Estimated by a model fitted to DFT

Task: estimate the ML-estimated r2SCAN+rVV10 result for CsCl-type HoRh(100)/tetragonal ZrS(001).
Answer: work of separation W_sep 2.04 J m⁻²

Task: estimate the ML-estimated r2SCAN+rVV10 result for MgCu2-type ZrW2(110)/monoclinic Bi2Se3O10(100) (remark: this method failed a lab check: work of separation).
Answer: work of separation W_sep 4.69 J m⁻²

Task: estimate the ML-estimated r2SCAN+rVV10 result for hexagonal Tm(0001)/hexagonal Dy(0001).
Answer: work of separation W_sep 2.4 J m⁻²

Task: estimate the ML-estimated r2SCAN+rVV10 result for P42/mnm RuO2(110) on R-3m CaGa2As2(11-20) (remark: this method failed a lab check: work of separation).
Answer: work of separation W_sep 2.22 J m⁻²

Task: estimate the ML-estimated r2SCAN+rVV10 result for P63/mmc MnBi(10-10) on P63/mmc BaAgP(10-12) (remark: this method failed a lab check: work of separation).
Answer: work of separation W_sep 1.08 J m⁻²

Q: What does ML-estimated r2SCAN+rVV10 give for NaCl-type ThP(100)/tetragonal SnO(001) (remark: this method failed a lab check: work of separation)?
A: The work of separation W_sep is 0.67 J m⁻².

Q: What does ML-estimated r2SCAN+rVV10 give for Fm-3m KF(100) on P-1 CaGe2O5(010)?
A: The work of separation W_sep is 0.5 J m⁻².

Task: estimate the ML-estimated r2SCAN+rVV10 result for L12 Ni3Si(111)/3C-Ag(100).
Answer: work of separation W_sep 2.64 J m⁻²

Q: What does ML-estimated r2SCAN+rVV10 give for Fm-3m Co2MnSn(100) on Pm-3m LaB6(111)?
A: The work of separation W_sep is 3.07 J m⁻².

Task: estimate the ML-estimated r2SCAN+rVV10 result for cubic BeSe(111)A/t-ZrO2(101).
Answer: work of separation W_sep 1.79 J m⁻²

Task: estimate the ML-estimated r2SCAN+rVV10 result for orthorhombic Y3Ge5(010)/hexagonal AlN(11-20) (remark: this method failed a lab check: work of separation).
Answer: work of separation W_sep 1.44 J m⁻²

Q: What does ML-estimated r2SCAN+rVV10 give for cubic LaRu2(110)/cubic YB12(110)?
A: The work of separation W_sep is 4.73 J m⁻².